ML estimates for known or invented materials.

| Crystal | Method | Remark | Density [g/cm³] |
|---|---|---|---|
| non-crystalline Sc0.88Ca0.12OxNy (N/(N+O) = 0.38) | ML-r2SCAN+rVV10 | a learned potential made the glass | 3.70 |
| non-crystalline GeO2-SnO2-Al2O3 (44.1 mol% SnO2 and 7.5 mol% Al2O3, balance GeO2) | ML-r2SCAN+rVV10 | a learned potential made the glass | 5.12 |
| amorphous Ge10Nb90 | ML-r2SCAN+rVV10 | a learned potential made the glass | 8.13 |
| non-crystalline SiO2/Al2O3-doped HfO2 (14.2 mol% SiO2 and 9.3 mol% Al2O3) | ML-r2SCAN+rVV10 | a learned potential made the glass | 7.70 |
| non-crystalline In0.64Sn0.3Zn0.06O1.62 | ML-r2SCAN+rVV10 | a learned potential made the glass | 6.75 |
| non-crystalline ZnO-Al2O3-SnO2-Ga2O3 (21 mol% Al2O3, 13.6 mol% SnO2 and 2.5 mol% Ga2O3, balance ZnO) | ML-r2SCAN+rVV10 | a learned potential made the glass | 4.84 |
| amorphous P53S47 oxide | ML-r2SCAN+rVV10 | a learned potential made the glass | 2.78 |
| non-crystalline Ge12S66Te22 | ML-r2SCAN+rVV10 | a learned potential made the glass | 3.30 |
| non-crystalline SiO2-Ta2O5-GeO2 (25 mol% Ta2O5 and 8.8 mol% GeO2, balance SiO2) | ML-r2SCAN+rVV10 | a learned potential made the glass | 4.49 |
| amorphous Hf37Ta36Al16Nb11 oxide | ML-r2SCAN+rVV10 | a learned potential made the glass | 7.39 |
| non-crystalline SiO2-MgO-TiO2 (45 mol% MgO and 3 mol% TiO2, balance SiO2) | ML-r2SCAN+rVV10 | a learned potential made the glass | 2.75 |
| amorphous Co83Nb8B9 | ML-r2SCAN | a learned potential made the glass | 8.68 |
| non-crystalline AlOxNy (N/(N+O) = 0.48) | ML-r2SCAN+rVV10 | a learned potential made the glass | 3.08 |
| non-crystalline La0.85Lu0.15O1.5 | ML-r2SCAN+rVV10 | a learned potential made the glass | 6.58 |
| non-crystalline As26Sb42Se11Te21 | ML-r2SCAN+rVV10 | a learned potential made the glass | 5.69 |
| amorphous Ge49Ta30Si21 oxide | ML-r2SCAN+rVV10 | a learned potential made the glass | 4.62 |